Crystal & Symmetry & Case & Functional & Remark & Result \\
\hline
a-Se$_{0.45}$Ge$_{0.39}$As$_{0.16}$ & - & - & ML-r2SCAN with HSE06's shift & a learned potential made the glass; this method failed a lab check & predicted optical band gap E$_g$ from the Tauc plot 1.0 eV \\
AlGaN$_2$(000$\bar{1}$) with a chromium aluminum carbide overlayer & - & - & ML-r2SCAN & - & interface energy E$_{int}$ 1.1 J/m^2 \\
Ba6N2S3 & R-3c & (10-10) surface & ML-r2SCAN & - & surface energy σ 0.5 J/m^2 \\
ErHfTi$_2$N$_4$(01$\bar{1}$8) slab & R$\bar{3}$m & - & ML-r2SCAN & - & E$_{vac}$ − E$_F$ 2.1 eV \\
Sr$_2$IrNbS$_6$(111) slab & I$\bar{4}$3m & - & ML-r2SCAN & - & surface energy σ 0.6 J/m^2 \\
LaPuCd$_2$As$_2$O$_2$ & P4mm & - & ML-r2SCAN & - & hole effective mass m$_p$* 1.3 m₀ \\
HfNi$_2$N & Cmmm & - & ML-r2SCAN & - & intrinsic resistivity at 300 K 27 μΩ-cm \\
Bi3Y3Hg8 & R-3m & (0001) surface & ML-r2SCAN+rVV10 & - & surface energy σ 0.6 J/m^2 \\
interface between a-Ta$_{0.9}$Al$_{0.1}$O$_{2.06}$N$_{0.23}$ and gallium nitride & - & - & ML-r2SCAN with hybrid band edges & a learned potential made the glass; this method failed a lab check & conduction band offset (Ta$_{0.9}$Al$_{0.1}$O$_{2.06}$N$_{0.23}$ relative to GaN) 1.1 eV \\
a-Ge$_{0.38}$S$_{0.33}$Si$_{0.29}$ & - & - & ML-r2SCAN+rVV10 & a learned potential made the glass & elastic modulus (E) 58 GPa \\
a-Zn$_{0.55}$Mg$_{0.3}$Ga$_{0.15}$O$_{1.07}$ & - & - & ML-r2SCAN+rVV10 & a learned potential made the glass & density ρ 4.7 g/cc \\
a-Sc$_{0.53}$Ga$_{0.43}$Sr$_{0.04}$O$_{1.48}$ & - & - & ML-r2SCAN & a learned potential made the glass & static dielectric constant 16 \\
P63/mmc Zn(0001) on P42/mnm SnO2(100) & - & - & ML-r2SCAN+rVV10 & this method failed a lab check & interface separation energy 0.8 J/m^2 \\
RbNiN$_2$(103) slab & P4/mmm & - & ML-r2SCAN & - & surface energy σ 0.3 J/m^2 \\
Na$_4$Be$_3$O$_5$(001) slab & C2/c & - & ML-r2SCAN & - & surface energy σ 0.7 J/m^2 \\
amorphous S29Co33Sb9Te29 & - & - & ML-r2SCAN with HSE06's shift & a learned potential made the glass; this method failed a lab check & predicted optical band gap E$_g$ from the Tauc plot 1.4 eV \\
Sr$_4$AsTe$_2$Br & I4/mmm & - & ML-HSE06 & - & predicted E$_{gap}$ 1.9 eV \\
Sn$_3$GeO$_5$ & P2$_1$ & - & ML-r2SCANh & - & ε$_∞$ 5.3 \\
Hf$_3$Mo$_5$W$_2$S$_{20}$ & P312 & - & ML-r2SCAN+rVV10 & - & compression modulus 47 GPa \\
In$_{0.25}$Ga$_{0.75}$As$_{0.25}$Sb$_{0.75}$/In$_{0.8125}$Ga$_{0.1875}$As$_{0.8125}$P$_{0.1875}$, coherently strained to (001)-oriented GaSb & - & - & ML-HSE06 + spin-orbit coupling & this method failed a lab check & conduction band offset (In$_{0.8125}$Ga$_{0.1875}$As$_{0.8125}$P$_{0.1875}$ relative to In$_{0.25}$Ga$_{0.75}$As$_{0.25}$Sb$_{0.75}$) -0.4 eV \\
RbNb$_2$Tl$_4$InS$_{16}$ & P1 & - & ML-r2SCAN & - & CBM effective mass 2.5 m₀ \\
Fe$_2$SeI$_8$ & C2/m & - & ML-r2SCAN+U+rVV10 & - & predicted E$_{gap}$ 1.0 eV \\
Ni$_3$MnO$_5$ & C2/m & - & ML-r2SCAN+U & - & elastic shear modulus 90 GPa \\
Ta$_4$RuGaGe$_2$ & P$\bar{6}$m2 & - & ML-r2SCAN & - & elastic shear modulus 74 GPa \\
Al$_2$Ga$_4$O$_9$ & P$\bar{3}$c1 & - & ML-r2SCAN & - & hole effective mass m$_p$* 2.9 m₀ \\
Y$_5$Ta$_3$Sb$_2$O$_{20}$ & Cmcm & Cl substitutional on O & ML-HSE06 & further charges may be stable & transition level ε(+/0) measured from the VBM 3.9 eV \\
GaBi$_2$ & P6/mmm & - & ML-r2SCAN & - & compression modulus 49 GPa \\
Li4RaP2 & R-3m & - & ML-HSE06 with spin-orbit coupling & - & predicted E$_{gap}$ 1.3 eV \\
LaBr$_2$ (2L) & - & - & ML-r2SCAN+rVV10 & this method failed a lab check & separation work 0.20 J/m^2 \\
Al0.8125Ga0.1875Sb/MgSe0.8125Te0.1875 on AlAs0.375Sb0.625(001) & - & - & ML-HSE06 + spin-orbit coupling & this method failed a lab check & valence band offset (Al$_{0.8125}$Ga$_{0.1875}$Sb relative to MgSe$_{0.8125}$Te$_{0.1875}$) 1.9 eV \\
Cu$_3$RhGe$_4$(011) slab & P2/m & - & ML-r2SCAN & - & E$_{vac}$ − E$_F$ 4.6 eV \\
cesium oxide (0001) with a thallium bromide (100) overlayer & - & - & ML-r2SCAN+rVV10 & this method failed a lab check & interface separation energy 0.3 J/m^2 \\